Properties predicted by machine learning for real and hypothetical materials:

In2SnS4 (Fd-3m), (211) surface by ML-DFT (r2SCAN) → ionization potential 5.3 eV
Al$_{0.0625}$Ga$_{0.9375}$As$_{0.5}$Sb$_{0.5}$/GaAs$_{1-x}$Sb$_{x}$ (x = 0.875), (001) orientation, at the in-plane lattice constant of In$_{0.25}$Al$_{0.75}$As by ML-HSE06 + SOC (remark: this method failed a lab check) → hole barrier from the first layer into the second -0.4 eV
Mo12SSi5 (I422) by ML-DFT (r2SCAN) → bulk modulus 257 GPa
ScRhTe (F$\bar{4}$3m) by ML-r2SCAN+rVV10 → shear modulus 57 GPa
Y$_{4}$Cu$_{3}$NiGe$_{2}$Mo (P$\bar{6}$m2), single Cu ↔ Ni site swap, charge: 0 by ML-DFT (r2SCAN) → energy to exchange two nearby atoms 0.1 eV
P42/mnm ZnF2(100) on I-42d CuGaS2(103) by ML-r2SCAN+rVV10 with HSE06 band edges → valence offset (film less substrate) -4.1 eV
Pt (Fm-3m), dilute Ag solute by ML-DFT (r2SCAN) → heat of solution from its element 0.1 eV
monoclinic double perovskite Sr$_{2}$ScNbO$_{6}$ by ML-DFT (r2SCAN) → hole mass 4 m_e
GaCo4AgSe4S4 (P3) by ML-DFT (r2SCAN) → electronic permittivity 15
Rh$_{2}$InSn$_{2}$Sb(101) slab (Fmm2) by ML-RPBE → adsorption energy of H by RPBE 0.0 eV
ZnSnO$_{3}$ (zinc tin trioxide) (Pnma), (121) surface plane by ML-r2SCAN+rVV10 → ionization potential 7.0 eV
crystalline W$_{3}$TaC$_{4}$ on a-ZrO$_{2}$, interfacial oxygen 7 nm⁻² by ML-DFT (r2SCAN) (remark: a learned potential made the glass) → unrelaxed work of separation 2.7 J/m²
Ir3Si on amorphous ZrO2 by ML-DFT (r2SCAN) (remark: a learned potential made the glass) → unrelaxed work of separation 1.9 J/m²
C$_{22}$H$_{38}$O$_{6}$(110) slab (P1) by ML-BEEF-vdW, on RPBE's structures → adsorption energy of CO by BEEF-vdW -0.2 eV
Ca$_{10}$Y$_{30}$Si$_{19}$Ge$_{6}$(001) slab (P4/ncc) by ML-DFT (r2SCAN) → surface energy 0.9 J/m2
AgCd$_{2}$GaS$_{4}$ (I$\bar{4}$2m), Eu$_\text{Cd}$ center, Δμ at the growth limit of lowest defect ΔH$_{f}$ by ML-r2SCAN with HSE06 band edges (remark: further charges may be stable) → formation energy with Fermi level in mid gap 1.0 eV
Nd$_{3}$MoO$_{6}$Cl$_{3}$ (P6$_{3}$/m) by ML-DFT (r2SCAN) (remark: without LO-TO splitting) → highest zone-center phonon 814 cm-1
Ca$_{2}$TeF$_{2}$ (P$\bar{3}$m1), Pd$_\text{Ca}$ center by ML-r2SCAN with HSE06 band edges (remark: further charges may be stable) → transition level above valence band (+1/0) 0.2 eV
BaSrYTaO$_{6}$ (R3) by ML-r2SCANh → electronic permittivity 4.0
α-uranyl dihydroxide(010) slab, from the bulk band edges by ML-r2SCAN+rVV10 → ionization potential 6.8 eV
BaGa on a-HfO$_{2}$ by ML-DFT (r2SCAN) (remark: a learned potential made the glass; this method failed a lab check) → effective work function 3.3 eV
a-Hf$_{0.8}$Mg$_{0.2}$O$_{1.8}$/1L-WSe$_{2}$ stack by ML-r2SCAN with hybrid band edges (remark: a learned potential made the glass; this method failed a lab check) → electron barrier 1.9 eV
TlIn$_{3}$Ag$_{2}$Hg$_{6}$PdBr$_{11}$ (Cm) by ML-hybrid DFT (HSE06) → estimated band gap 0.4 eV
TaGa3 (I4/mmm) by ML-r2SCAN, quasi-harmonic to first order → mean linear thermal expansion at 300 K by r2SCAN 11 10⁻⁶/K
CuAg$_{2}$Au$_{3}$ (P4/mmm) by ML-DFT (r2SCAN) → estimated band gap 0.0 eV
Mn$_{2}$BGa(102) slab (P4/mmm) by ML-DFT (r2SCAN) → work function 4.6 eV
Pna21 MgGeN2(100) on P63/mmc MoTe2(0001) by ML-r2SCAN+rVV10 (remark: this method failed a lab check) → work of separation 0.4 J/m²
AlP(001) covered by W$_{2}$B by ML-r2SCAN with HSE06 band edges (remark: this method failed a lab check) → electron barrier 0.7 eV
a-Si$_{0.7}$Hf$_{0.3}$O$_{1.22}$N$_{0.52}$/GaN stack by ML-r2SCAN with hybrid band edges (remark: a learned potential made the glass; this method failed a lab check) → electron barrier 2.7 eV
Hf$_{3}$Y$_{7}$B$_{2}$ (P6$_{3}$/mmc) by ML-DFT (r2SCAN) → plasma frequency 1.7 eV
FrGaF$_{2}$ (Pnma) by ML-DFT (r2SCAN) → hole mass 1.2 m_e
CeO$_{2}$(110) with a VNi$_{3}$(101) overlayer by ML-r2SCAN+rVV10 with HSE06 band edges (remark: this method failed a lab check) → electron barrier 0.7 eV